Learned estimates of DFT results for known or invented materials (not simulated directly).

| Formula | Space group | System | Functional | Remark | Result |
|---|---|---|---|---|---|
| tetragonal Ni3SbIr7Pd2 | I4/mmm | - | ML-DFT-r2SCAN | - | plasma frequency 4.11 eV |
| monoclinic Sn3Ir3Rh8Au2 | Pm | - | ML-DFT-r2SCAN | - | predicted band gap 0.00 eV |
| rhombohedral RbNi2(BO3)I2 | R32 | point defect Pm(Ni) | ML-DFT-HSE06 | further charges may be stable; 4f levels left out | transition level above valence band (0/-1) 2.90 eV |
| monoclinic Ni7Ge3 | C2/m | - | ML-DFT-r2SCAN | - | plasma frequency 3.57 eV |
| tetragonal Cs4OCl2 | I4/mmm | - | ML-DFT-HSE06 | - | predicted band gap 1.97 eV |
| Rh (111)–B-terminated HfB2 (0001) interface | - | - | ML-r²SCAN+rVV10 | this method failed a lab check | work of separation 5.24 J/m² |
| Tl2TaSe3 | C2/m | - | ML-r²SCAN+rVV10 | - | predicted band gap 0.00 eV |
| WGa | P213 | Ga vacancy, in the growth that favours it most | ML-r²SCAN with HSE06 band edges | further charges may be stable | formation energy with Fermi level in mid gap 1.68 eV |